These calculated values have been blurred a little, so none is exact.

Approximate HSE06 + spin-orbit coupling | In0.75Al0.25Sb/In0.75Ga0.25Sb on InSb(001) (remark: a layer has next to no gap) | valence-band offset (In0.75Al0.25Sb minus In0.75Ga0.25Sb) | about 0.03 eV
The approximate HSE06 + spin-orbit coupling number for the valence-band offset (GaAs0.4375Sb0.5625 minus GaSb) of a GaAs1−xSbx (x = 0.5625)/GaSb heterostructure, strained to GaSb (110) is -0.1 eV.
For PbHfO3/KTaO3 on KTaO3(001), we find the approximate dielectric-dependent hybrid + spin-orbit coupling valence-band offset (PbHfO3 minus KTaO3) to be 0.75 eV.
According to approximate HSE06 + spin-orbit coupling, the valence-band offset (In0.0625Ga0.9375N minus Al0.1875Ga0.8125N) for an InxGa1−xN (x = 0.0625)/AlxGa1−xN (x = 0.1875) heterostructure, strained to GaN (0001) (remark: this method failed a lab check: barrier for holes) equals about 0.3 eV.
If approximate HSE06 + spin-orbit coupling is used for an Al0.25Ga0.75As0.5P0.5/InxAl1−xAs (x = 0.25) heterostructure, strained to GaAs (001), the resulting valence-band offset (Al0.25Ga0.75As0.5P0.5 minus In0.25Al0.75As) is 0.04 eV.
Using approximate HSE06 + spin-orbit coupling, we find that the valence-band offset (In0.75Al0.25P minus Al0.6875Ga0.3125As0.3125P0.6875) for an InxAl1−xP (x = 0.75)/Al0.6875Ga0.3125As0.3125P0.6875 heterostructure, strained to GaAs (001) is about 0.16 eV.
For an InxAl1−xN (x = 0.3125)/InxGa1−xN (x = 0.1875) heterostructure, strained to GaN (0001) (remark: this method failed a lab check: barrier for holes), the valence-band offset (In0.3125Al0.6875N minus In0.1875Ga0.8125N) expected from approximate HSE06 + spin-orbit coupling is -0.19 eV.
The short answer is that the approximate HSE06 + spin-orbit coupling valence-band offset (Al0.6875Ga0.3125N minus Al0.4375Ga0.5625N) for Al0.6875Ga0.3125N/Al0.4375Ga0.5625N on GaN(0001) (remark: this method failed a lab check: barrier for holes) is about 0.06 eV.
Approximate HSE06 + spin-orbit coupling valence-band offset (Zn0.125Cd0.875Se minus Hg0.5Mg0.5Se) for a ZnxCd1−xSe (x = 0.125)/HgxMg1−xSe (x = 0.5) heterostructure, strained to GaSb (001): about -0.07 eV.
At the approximate HSE06 + spin-orbit coupling level, the valence-band offset (CdS0.625Se0.375 minus Hg0.4375Zn0.5625Se) for CdS0.625Se0.375/Hg0.4375Zn0.5625Se on Hg0.4375Zn0.5625Se(001) is -0.54 eV.
The short answer is that the approximate HSE06 + spin-orbit coupling valence-band offset (Cd0.9375Mg0.0625S minus InAs0.1875P0.8125) for a CdxMg1−xS (x = 0.9375)/InAs1−xPx (x = 0.8125) heterostructure, strained to InP (110) is -1.09 eV.
Approximate dielectric-dependent hybrid + spin-orbit coupling | PbSn0.5Ti0.5O3/La0.5Bi0.5ScO3 on KSbO3(001) | valence-band offset (PbSn0.5Ti0.5O3 minus La0.5Bi0.5ScO3) | -0.31 eV
For a MgSe1−xTex (x = 0.8125)/InxAl1−xSb (x = 0.3125) heterostructure, strained to MgSe0.1875Te0.8125 (110), the valence-band offset (MgSe0.1875Te0.8125 minus In0.3125Al0.6875Sb) at the approximate HSE06 + spin-orbit coupling level of theory is about -1.36 eV.
When an AlSb/GaSb heterostructure, strained to AlSb (001) is treated with approximate HSE06 + spin-orbit coupling, the valence-band offset (AlSb minus GaSb) is -0.7 eV.
What does approximate HSE06 + spin-orbit coupling give for the valence-band offset (In0.8125Al0.1875P minus InAs0.1875P0.8125) of In0.8125Al0.1875P/InAs0.1875P0.8125 on InP(001)? 0.0 eV.
The approximate HSE06 + spin-orbit coupling prediction for the valence-band offset (Al0.75Ga0.25N minus In0.0625Al0.375Ga0.5625N) of an AlxGa1−xN (x = 0.75)/In0.0625Al0.375Ga0.5625N heterostructure, strained to AlN (0001) (remark: this method failed a lab check: barrier for holes) is -0.60 eV.
With exchange and correlation described by approximate HSE06 + spin-orbit coupling, the valence-band offset (MgS0.9375Te0.0625 minus ZnSe) for a MgS1−xTex (x = 0.0625)/ZnSe heterostructure, strained to ZnSe (001) is -0.85 eV.
The approximate HSE06 + spin-orbit coupling valence-band offset (GaAs0.375Sb0.625 minus InP) for a GaAs1−xSbx (x = 0.625)/InP heterostructure, strained to InP (001) is about 0.9 eV.
